Calculated results with some random noise added

Compound	Space group	System	Method	Result
SiC	P63mc	mobile interstitial Zn in the 0 charge state, 4H	approximate r2SCAN	diffusion barrier (within the (0 0 1) plane) 0.51 eV
wurtzite GaN	-	Cd_Ga-Zn_Ga pair	approximate HSE06	location of ε(0/-1) above the valence band edge 0.36 eV